In (001) on Sc4C3 (100) was studied in ML-r²SCAN+rVV10 with HSE06 band edges (remark: this method failed a lab check), where its φBp equals 0.35 eV.
ErAs (100) on Ba3P2O8 (0001), coincidence cell 2 was studied in ML-r²SCAN+rVV10 with HSE06 band edges (remark: this method failed a lab check; 4f levels left out), where its φBp equals 3.40 eV.